# Output of a DFT surrogate for known or invented materials (not first-principles results)

Ba₂InBO₅ (space group P6₃/mmc, #194), oxygen diffusion via vacancies, ion charge: -2, path: the easiest | ML-r²SCAN on a learned potential's paths | migration barrier: 0.53 eV
Ba₂Mg₃ (space group Immm, #71), magnesium diffusion via vacancies, path: the easiest | ML-r²SCAN on a learned potential's paths | migration barrier: 0.61 eV
LaIn₄ (space group Imma, #74), Laᵢ migration, path: the easiest | ML-r²SCAN on a learned potential's paths | migration barrier: 0.60 eV
MoO3 (space group P21/c), O migration by the vacancy mechanism, charge: -2, path: the easiest | ML-r²SCAN on a learned potential's paths | migration barrier: 0.81 eV
titanium diphosphide (TiP₂) (space group Fddd, #70), phosphorus diffusion via vacancies, path: the easiest | ML-r²SCAN on a learned potential's paths | migration barrier: 0.63 eV
yttrium (Y) (space group Im3̄m, #229), yttrium diffusion via vacancies, path: the easiest | ML-r²SCAN on a learned potential's paths | migration barrier: 0.41 eV
CaNb2O4 (space group P21/c), Ca migration by the vacancy mechanism, charge: 2, path: the easiest | ML-HSE06 on a learned potential's paths | migration barrier: 0.87 eV
Ti₂NiMg (space group P6₃/mmc, #194), magnesium diffusion via vacancies, path: the easiest | ML-r²SCAN on a learned potential's paths | migration barrier: 0.42 eV
barium disilicate (BaSi₂O₅) (space group I4/m, #87), barium diffusion via vacancies, ion charge: 2, path: the easiest | ML-HSE06 on a learned potential's paths | migration barrier: 1.69 eV
C₁₁H₉ClN₂ (space group P1̄, #2), hydrogen diffusion via vacancies, ion charge: 1, path: the easiest | ML-r²SCAN+rVV10 on a learned potential's paths | migration barrier: 0.71 eV
magnesium sesquicarbide (Mg₂C₃) (space group C2/m, #12), Mgᵢ migration, ion charge: 2, path: the easiest | ML-r²SCAN on a learned potential's paths | migration barrier: 0.42 eV
CaP3 (space group C2/m), Ca migration by the vacancy mechanism, path: the easiest | ML-r²SCAN on a learned potential's paths | migration barrier: 0.93 eV
Ca3InBi2N (space group P4/mmm), N migration by the vacancy mechanism, path: the easiest | ML-r²SCAN on a learned potential's paths | migration barrier: 1.51 eV
In₆WO₁₂ (space group R3̄, #148), oxygen diffusion via vacancies, ion charge: -2, path: the easiest | ML-HSE06 on a learned potential's paths | migration barrier: 0.95 eV
Pu₉W₄Se (space group P6₃/mmc, #194), selenium diffusion via vacancies, path: the easiest | ML-r²SCAN on a learned potential's paths | migration barrier: 3.02 eV
Ho₂Bi₄Te₆Se₃ (space group P1̄, #2), selenium diffusion via vacancies, ion charge: -2, path: the easiest | ML-HSE06 on a learned potential's paths | migration barrier: 1.68 eV